At the ML-r²SCAN+rVV10 with HSE06 band edges level, C2/m TaAs2(10-1) on P4/nmm Ba2OTe(001) (remark: this method failed a lab check) shows a φ_Bn of 1.88 eV.